## Cs8La3NbAg3S2Cl20 (I4/mmm, no. 139)
ML-r2SCAN+rVV10 results
estimated energy band gap: 0.60 eV